Neutral Va_O in cubic cadmium chromite (Fd-3m) (in the oxygen-rich limit) was studied in ML-r2SCAN, where its E_form equals 4.84 eV. Neutral Va_Cr in orthorhombic Cr1 Ta1 (Cmmm) (in the chromium-rich limit) was studied in ML-r2SCAN, where its E_form equals 2.29 eV. Within ML-r2SCAN, neutral Va_Al in trigonal Al1 Fe2 Si2 (P-3m1) (in the aluminum-rich limit) is found to have an E_form of 1.93 eV. Within ML-r2SCAN, neutral Va_Si in orthorhombic Ca2 Ni1 Si3 (C2221) (in the silicon-rich limit) is found to have an E_form of 1.66 eV. Neutral Va_Ir in rhombohedral Ir2 Si3 V3 (R-3) (in the iridium-rich limit) was studied in ML-r2SCAN, where its E_form equals 2.55 eV. Within ML-r2SCAN, a neutral Se vacancy in GeSnSe3 (P-31m) (Se-rich) is found to have an E_form of 1.19 eV. Within ML-r2SCAN, a neutral Mn vacancy in Mn7FeNi15Pd14 (Cmcm) (Mn-rich) is found to have an E_form of 2.27 eV. Neutral Va_C in triclinic H28C35BrN3O8 (P-1) (in the carbon-rich limit) was studied in ML-r2SCAN, where its E_form equals 0.10 eV. Within ML-r2SCAN, a neutral C vacancy in La8Cr7CoC12 (P3121) (C-rich) is found to have an E_form of 1.34 eV. A neutral Se vacancy in NaInGeSe4 (P21/c) (Se-rich) was studied in ML-r2SCAN, where its E_form equals 1.42 eV. Within ML-r2SCAN, neutral Va_S in monoclinic Au1 Cu2 Mo1 S2 Se3 Tl1 (C2) (in the sulfur-rich limit) is found to have an E_form of 2.61 eV. Neutral Va_Zn in orthorhombic Al2 Ca1 Zn1 (Cmcm) (in the zinc-rich limit) was studied in ML-r2SCAN, where its E_form equals 1.16 eV. Within ML-r2SCAN, neutral Va_O in monoclinic Ba1 La1 Mg1 O6 Ru1 (Pc) (in the oxygen-rich limit) is found to have an E_form of 4.10 eV. Neutral Va_N in tetragonal Hf3 N10 Ni5 Zr2 (I4/mcm) (in the nitrogen-rich limit) was studied in ML-r2SCAN, where its E_form equals 0.48 eV. Neutral Va_Cd in tetragonal Cd3 Rh4 W1 (P4/mmm) (in the cadmium-rich limit) was studied in ML-r2SCAN, where its E_form equals 1.55 eV. Within ML-r2SCAN, neutral Va_O in orthorhombic cadmium metatantalate (Pbcn) (in the oxygen-rich limit) is found to have an E_form of 5.22 eV.